ML estimates for materials that may not exist:

When FrTl2F7 (Cmmm) is calculated with ML-DFT (r2SCAN), the vibrational free energy (100 K) is 30.8 meV/atom. We ran ML-r²SCAN+U on CaSn(BO3)2 (R-3) and found that its vibrational free energy (100 K) is 97.9 meV/atom. We ran ML-DFT (r2SCAN) on Al2Ge2O7 (Fd-3m) and found that its vibrational free energy (100 K) is 84.1 meV/atom. We ran ML-r²SCAN+U on Sr16V7FeO32 (P1) and found that its vibrational free energy (100 K) is 54.3 meV/atom. When CsRb2GaHg2ICl7 (P21/m) is calculated with ML-r²SCAN+rVV10, the vibrational free energy (100 K) is 10.2 meV/atom. When strontium manganite (P6_3/mmc) is calculated with ML-r²SCAN+U, the vibrational free energy (100 K) is 63.5 meV/atom. When ZnGeSb2 (I-42d) is calculated with ML-r²SCAN+rVV10, the vibrational free energy (100 K) is 20.0 meV/atom. When α-zinc molybdate is calculated with ML-DFT (r2SCAN), the vibrational free energy (100 K) is 66.7 meV/atom. We ran ML-DFT (r2SCAN) on Y3CeN4 (Amm2) and found that its vibrational free energy (100 K) is 49.4 meV/atom. When Ta2InC (P6_3/mmc) is calculated with ML-DFT (r2SCAN), the vibrational free energy (100 K) is 44.9 meV/atom. We ran ML-r²SCAN+rVV10 on Al3B8As11 (I4mm) and found that its vibrational free energy (100 K) is 66.9 meV/atom. We ran ML-r²SCAN+rVV10 on Tl2SnTe3 (Immm) and found that its vibrational free energy (100 K) is -1.7 meV/atom.